## La13Rh2 (P-1)
ML-DFT (r2SCAN) results
ħω_p: 1.7 eV